{"formula": "Sc2B3N5", "sg": "P3, #143", "xc": "ML-r²SCAN", "r2SCAN high-frequency relative permittivity": 6.55}
{"formula": "TiCr2", "sg": "Fd-3m, #227", "case": "Cr_Ti–Ti_Cr double antisite, charge: 0", "xc": "ML-r²SCAN", "site-exchange energy for two neighboring atoms [eV]": 2.16}
{"formula": "R-3m Bi2Te2S(0001)/I41/amd TiO2(101), lattice match 2", "xc": "ML-r²SCAN+rVV10 with HSE06 band edges", "VBO (Bi2Te2S − TiO2) [eV]": 2.98}
{"formula": "Nb5Re4Si4", "sg": "I4/m", "case": "neutral Si vacancy, Si-rich", "xc": "ML-r²SCAN", "formation enthalpy [eV]": 3.63}